Machine-learning estimates, not calculations

| Formula | Method | Remark | Ideal work of separation (W_sep) [J m-2] |
|---|---|---|---|
| Im-3m Ta(100) on C2221 Y3TaO7(010) | estimated r²SCAN+rVV10 | this method failed a lab check: work of separation | 1.5 |